Surrogate-model predictions

Calculations on HoMg (110) [Pm-3m] on a Sr3BiN (110) [Pm-3m] substrate with surrogate r²SCAN+rVV10 (remark: this method failed a lab check: work of separation) yield a work of separation of 1 J/m².
Calculations on Cmcm CaPtO3(010) on R-3m YOF(0001) with surrogate r²SCAN+rVV10 yield a work of separation of 0.8 J/m².
Calculations on VNi3 (112) [I4/mmm] on a MnPd (110) [P4/mmm] substrate with surrogate r²SCAN+rVV10 yield a work of separation of 3.9 J/m².
With surrogate r²SCAN+rVV10, we obtain for NdGa2 (0001) [P6/mmm] on a W (110) [Im-3m] substrate a work of separation of 3.6 J/m².
Calculations on I4/mmm CaO2(001) on R-3 Y6WO12(01-12) with surrogate r²SCAN+rVV10 yield a work of separation of 1 J/m².
Calculations on Sr3V2O8 (01-12) [R-3m] on a GaN (110) [F-43m] substrate with surrogate r²SCAN+rVV10 yield a work of separation of 1.3 J/m².
With surrogate r²SCAN+rVV10, we obtain for Pm-3m LaMg(110) on P21/c ZrO2(110) (remark: this method failed a lab check: work of separation) a work of separation of 1.5 J/m².
Calculations on CoPt (001) [P4/mmm] on a NiMnSb (100) [F-43m] substrate with surrogate r²SCAN+rVV10 yield a work of separation of 4 J/m².
With surrogate r²SCAN+rVV10, we obtain for YNi2 (111) [Fd-3m] on a Bi2Te3 (0001) [R-3m] substrate (remark: this method failed a lab check: work of separation) a work of separation of 1.9 J/m².
With surrogate r²SCAN+rVV10, we obtain for YB4 (100) [P4/mbm] on a NaBr (100) [Fm-3m] substrate (remark: this method failed a lab check: work of separation) a work of separation of 0.7 J/m².
With surrogate r²SCAN+rVV10, we obtain for I4/m Ta4N5(001) on Pm-3m Ti3InN(100) a work of separation of 4.1 J/m².
Calculations on Ta (100) [Im-3m] on a BaSnF6 (10-10) [R-3] substrate with surrogate r²SCAN+rVV10 (remark: this method failed a lab check: work of separation) yield a work of separation of 2.3 J/m².
With surrogate r²SCAN+rVV10, we obtain for PdHg (110) [P4/mmm] on a NaCl (100) [Fm-3m] substrate (remark: this method failed a lab check: work of separation) a work of separation of 0.3 J/m².
With surrogate r²SCAN+rVV10, we obtain for Si (100) [Fd-3m] on a BeTe (110) [F-43m] substrate a work of separation of 1 J/m².
Calculations on RuGa2 (001) [Fddd] on an AlInAs2 (100) [P-4m2] [zincblende (110)] substrate with surrogate r²SCAN+rVV10 yield a work of separation of 1.7 J/m².
Calculations on R3m MoS2(0001) on P63mc AlN(0001)B with surrogate r²SCAN+rVV10 yield a work of separation of 0.7 J/m².
With surrogate r²SCAN+rVV10, we obtain for YSi (001) [Cmcm] on a CuSe2 (001) [Pnnm] substrate a work of separation of 2.3 J/m².
With surrogate r²SCAN+rVV10, we obtain for Rh (111) on a Ti2N (111) substrate (remark: this method has passed no lab check, and failed one on pairs that react) a work of separation of 4.5 J/m².
Calculations on ZrO2 (100) [Pca2_1] on a Bi2Te2S (0001) [R-3m] substrate with surrogate r²SCAN+rVV10 yield a work of separation of 0.4 J/m².
Calculations on HfS3 (001) [P2_1/m] on a SnNb2O6 (100) [C2/c] substrate with surrogate r²SCAN+rVV10 yield a work of separation of 0.2 J/m².
Calculations on TiN (100) [Fm-3m] on a CaSe (100) [Fm-3m] substrate with surrogate r²SCAN+rVV10 (remark: this method failed a lab check: work of separation) yield a work of separation of 0.6 J/m².
Calculations on Hf5Ge3 (10-10) [P6_3/mcm] on a TbMg (100) [Pm-3m] substrate with surrogate r²SCAN+rVV10 yield a work of separation of 2.9 J/m².
With surrogate r²SCAN+rVV10, we obtain for Rb3AuO (110) [Pm-3m] on a TlInSe2 (110) [I4/mcm] substrate a work of separation of 0.6 J/m².
Calculations on GaP (100) [F-43m] on a Ba3GeO (010) [Pnma] substrate with surrogate r²SCAN+rVV10 yield a work of separation of 1.4 J/m².
With surrogate r²SCAN+rVV10, we obtain for MoC (11-20) [P-6m2] on a Ru2Si (010) [Pnma] substrate a work of separation of 4.3 J/m².
With surrogate r²SCAN+rVV10, we obtain for Fm-3m Pt(100) on Pm-3m ScRh3(110) a work of separation of 4.7 J/m².
With surrogate r²SCAN+rVV10, we obtain for Sr(001) on B-ended ScB2(11−21) (aluminium diboride structure) (remark: this method has passed no lab check, and failed one on pairs that react) a work of separation of 2.3 J/m².
Calculations on Ti5Si3 (0001) [P6_3/mcm] on a W (111) [Pm-3n] substrate with surrogate r²SCAN+rVV10 yield a work of separation of 5.7 J/m².
Calculations on LaPb3 (100) [Pm-3m] on a Ge (100) [Fd-3m] substrate with surrogate r²SCAN+rVV10 (remark: this method failed a lab check: work of separation) yield a work of separation of 1.5 J/m².
With surrogate r²SCAN+rVV10, we obtain for Pd5B2 (100) [C2/c] on an IrGe (001) [Pnma] substrate a work of separation of 2.8 J/m².
With surrogate r²SCAN+rVV10, we obtain for Nb3B4 (001) [Immm] on a ZrO2 (100) [Pca2_1] substrate (remark: this method failed a lab check: work of separation) a work of separation of 2.5 J/m².
With surrogate r²SCAN+rVV10, we obtain for Cr3C2 (001) [Pnma] on a Cu3NbSe4 (100) [P-43m] substrate (remark: this method failed a lab check: work of separation) a work of separation of 1.8 J/m².